Surrogate-model predictions

With estimated r2SCAN+rVV10, we obtain for P4/nmm CaHCl(001) on Fd-3m C(100) an interfacial work of separation of 0.59 J/m^2. Calculations on orthorhombic NiGe(101) deposited on cubic YIr₂(110) with estimated r2SCAN+rVV10 yield an interfacial work of separation of 3.76 J/m^2. Calculations on P63/mmc Mo2GaC(0001) on P4/mbm RbAlF4(100) with estimated r2SCAN+rVV10 (remark: this method failed a lab check: work of separation) yield an interfacial work of separation of 0.69 J/m^2. Calculations on monoclinic NbSb₂(101̄) deposited on cubic TiRu(111) with estimated r2SCAN+rVV10 yield an interfacial work of separation of 3.25 J/m^2. With estimated r2SCAN+rVV10, we obtain for P63/mmc Os(0001) on C2/m SrBi2O4(100) (remark: this method failed a lab check: work of separation) an interfacial work of separation of 1.1 J/m^2. With estimated r2SCAN+rVV10, we obtain for orthorhombic AuSn₄(010) deposited on tetragonal MnIr(101) an interfacial work of separation of 2.28 J/m^2. Calculations on hexagonal AgCoO₂(101̄0) deposited on tetragonal ZnSnP₂(101) with estimated r2SCAN+rVV10 yield an interfacial work of separation of 1.05 J/m^2. Calculations on W(110) (Im3̄m) deposited on orthorhombic Ca₃SiO(100) with estimated r2SCAN+rVV10 (remark: this method failed a lab check: work of separation) yield an interfacial work of separation of 1.31 J/m^2. Calculations on cubic Ag₂MoO₄(110) deposited on monoclinic LaTaO₄(100) with estimated r2SCAN+rVV10 yield an interfacial work of separation of 0.97 J/m^2. Calculations on cubic Th(100) deposited on cubic ZrW₂(100) with estimated r2SCAN+rVV10 yield an interfacial work of separation of 3.63 J/m^2. With estimated r2SCAN+rVV10, we obtain for cubic ScB₁₂(111) deposited on cubic SrMnO₃(111) (remark: this method failed a lab check: work of separation) an interfacial work of separation of 3.35 J/m^2. With estimated r2SCAN+rVV10, we obtain for cubic TaIr₃(100) deposited on hexagonal YB₂(101̄0) an interfacial work of separation of 6.28 J/m^2. With estimated r2SCAN+rVV10, we obtain for Pnma PtSi(101) on P-421m BaSe3(101) (remark: this method failed a lab check: work of separation) an interfacial work of separation of 1.17 J/m^2. With estimated r2SCAN+rVV10, we obtain for R-3m RbYS2(11-20) on R-3 CaMgC2O6(10-14) an interfacial work of separation of 0.55 J/m^2. Calculations on the Mo(110)/ZrO₂(001) (baddeleyite structure) interface with estimated r2SCAN+rVV10 (remark: this method failed a lab check: a work of adhesion's change between two substrates) yield an interfacial work of separation of 2.23 J/m^2. With estimated r2SCAN+rVV10, we obtain for cubic YbIn(100) deposited on trigonal SrSb₂O₆(101̄2) (remark: this method failed a lab check: work of separation) an interfacial work of separation of 2.69 J/m^2. With estimated r2SCAN+rVV10, we obtain for Pm-3m AuZn(100) on Fm-3m Fe3Al(100) an interfacial work of separation of 3.25 J/m^2. Calculations on cubic Co₂MnSn(100) deposited on tetragonal LaOBr(001) with estimated r2SCAN+rVV10 (remark: this method failed a lab check: work of separation) yield an interfacial work of separation of 0.71 J/m^2. Calculations on cubic Fe(110) deposited on trigonal Ho₂O₂Se(011̄1) with estimated r2SCAN+rVV10 (remark: this method failed a lab check: work of separation) yield an interfacial work of separation of 1.8 J/m^2. With estimated r2SCAN+rVV10, we obtain for Fm-3m GeTe(110) on Fddd Sc2S3(001) an interfacial work of separation of 0.45 J/m^2. Calculations on cubic Ta(110) deposited on tetragonal KInTe₂(110) with estimated r2SCAN+rVV10 (remark: this method failed a lab check: work of separation) yield an interfacial work of separation of 1.98 J/m^2. Calculations on rhombohedral SbI₃(101̄1) deposited on rhombohedral InBO₃(101̄4) with estimated r2SCAN+rVV10 yield an interfacial work of separation of 0.47 J/m^2. With estimated r2SCAN+rVV10, we obtain for cubic ZrIr₃(100) deposited on cubic ZrRh₃(100) an interfacial work of separation of 6.56 J/m^2. With estimated r2SCAN+rVV10, we obtain for Fm-3m HfB12(110) on Pm-3m LuMg(110) an interfacial work of separation of 4.57 J/m^2.